| Formula | Space group | Functional | Plasma energy [eV] |
|---|---|---|---|
| ScPt8Ni2 | C2/m | ML-DFT-r2SCAN | 3.21 |
| Sc5RbP6 | C2/m | ML-DFT-r2SCAN | 2.90 |
| As7Zn2Ga2 | C2/m | ML-DFT-r2SCAN | 2.52 |
| Ni12Pd2Ge7 | P-6 | ML-DFT-r2SCAN | 3.10 |
| Lu2FeCo5B2 | P4/mbm | ML-DFT-r2SCAN | 2.44 |
| Nb8Rh2PdSb4 | Pmmm | ML-DFT-r2SCAN | 2.85 |
| Ca3In4CoAu | P63/mmc | ML-DFT-r2SCAN | 2.53 |
| PrZnSn | P63/mmc | ML-DFT-r2SCAN | 2.07 |